# Predictions of a model fitted to DFT (not calculations)

hexagonal RaZrSe<sub>3</sub> (space group P6<sub>3</sub>/mmc) was studied in ML-r²SCAN+rVV10, where its predicted energy gap equals 0.00 eV. Within ML-r2SCAN, tetragonal NbRh<sub>3</sub>Ga<sub>4</sub> (space group I4/mmm) is found to have an intraband plasma frequency of 4.11 eV. Within ML-r²SCAN with HSE06 band edges, the BaSi<sub>6</sub>–3C-SiC (100) interface (remark: this method failed a lab check) is found to have an n-type Schottky barrier of 0.25 eV. A (10-1)-oriented surface of monoclinic C<sub>15</sub>H<sub>21</sub>BrO (space group P2<sub>1</sub>) was studied in ML-r2SCAN, where its E<sub>surf</sub> equals 0.04 J/m^2. Within ML-r2SCAN, monoclinic HfSn<sub>3</sub>O<sub>8</sub> (space group P2/m) is found to have a bulk modulus B of 209 GPa. The (310) surface of Na3Y(PO4)2 (space group C2/m) (from the bulk band edges) was studied in ML-HSE06, where its ionization potential (IP) equals 7.40 eV. tetragonal ZnCdCo<sub>2</sub>Te<sub>2</sub>S<sub>2</sub> (space group I-42d) was studied in ML-r²SCAN+rVV10, where its enthalpy of formation equals -0.41 eV per atom. a-In-Zn-Hf-Sn-O (cation ratio In:Zn:Hf:Sn = 35:30:28:7) was studied in ML-r²SCAN+rVV10 (remark: a learned potential made the glass), where its E<sub>form</sub> equals -2.34 eV per atom. Within ML-HSE06, monoclinic ScGa<sub>3</sub>O<sub>6</sub> (space group C2/m) is found to have a predicted energy gap of 4.76 eV. Within ML-r2SCAN, WMg12Au3 (space group P4/mmm) is found to have an intraband plasma frequency of 4.37 eV. Within ML-r2SCAN, BiRu on amorphous Al2O3 (remark: a learned potential made the glass; this method failed a lab check) is found to have an eWF of 4.23 eV. P3121 Te(10-10) on Immm V3B4(001), fit 3 was studied in ML-r²SCAN+rVV10 (remark: this method failed a lab check), where its work of separation per unit area equals 3.00 J/m^2. Within ML-r2SCAN, trigonal Ca<sub>6</sub>La<sub>7</sub>IrPt<sub>3</sub>Au<sub>2</sub> (space group P-31c) is found to have a predicted energy gap of 0.00 eV. Ni-Zr metallic glass (48 at.% Zr, balance Ni) was studied in ML-r2SCAN (remark: a learned potential made the glass), where its mass per unit volume equals 7.61 g cm⁻³. Pmmn Cu3Al(001) on Fm-3m SrSe(100) was studied in ML-r²SCAN+rVV10 (remark: this method failed a lab check), where its work of separation per unit area equals 0.80 J/m^2. Within ML-r²SCAN+rVV10 with HSE06 band edges, a film of ZrSi (010) on NaLuS<sub>2</sub> (0001), fit 3 (remark: this method failed a lab check) is found to have an n-type Schottky barrier of 2.60 eV. Within ML-r2SCAN, rhombohedral TiIr<sub>2</sub> (space group R-3m) is found to have a shear modulus of 127 GPa. a film of a-B<sub>0.5</sub>Si<sub>0.5</sub>O<sub>0.39</sub>N<sub>0.91</sub> on SiGe was studied in ML-r²SCAN with hybrid band edges (remark: a learned potential made the glass; this method failed a lab check), where its conduction band offset (CBO, B<sub>0.5</sub>Si<sub>0.5</sub>O<sub>0.39</sub>N<sub>0.91</sub> minus SiGe) equals 2.90 eV. Within ML-HSE06, monoclinic Be<sub>2</sub>SbInO<sub>6</sub> (space group P2<sub>1</sub>/c) is found to have a predicted energy gap of 4.39 eV. amorphous Nb50S19Te26Se5 was studied in ML-r²SCAN with HSE06's shift (remark: a learned potential made the glass; this method failed a lab check), where its predicted optical band gap (Tauc) equals 2.02 eV. Within ML-r2SCAN, Ga3Li2RbCs6P6 (space group Ibam) (evaluated at temperature T = 300 K) is found to have a κ<sub>L</sub> (isotopically pure) of 0.74 W/mK. Within ML-r2SCAN, tetragonal Mg<sub>2</sub>AlSi<sub>2</sub> (space group P4/mbm) is found to have an intraband plasma frequency of 5.70 eV. the 1L-InSe/Fe (110) interface was studied in ML-r²SCAN+rVV10 with HSE06 band edges (remark: this method failed a lab check), where its n-type Schottky barrier equals 0.65 eV. Within ML-r²SCAN+rVV10, monoclinic C<sub>10</sub>H<sub>10</sub>CoN<sub>4</sub>O<sub>4</sub> (space group P2<sub>1</sub>/c) is found to have a bulk modulus B of 25.1 GPa.